Calculated results with some random noise added

Q: What does approximate HSE06 give for the C_B-O_N pair in h-BN in P63/mmc?
A: The binding energy (attraction positive) for C_B(-1) + O_N(-1) → C_B–O_N(-2) is 2.05 eV.

Task: estimate the approximate HSE06 result for As in place of one Si atom paired with substitutional As on the Si sublattice in 4H-SiC (remark: a level of As_Si–As_Si(0) may be missing).
Answer: thermodynamic charge transition level (+2/0) from the valence band 3.06 eV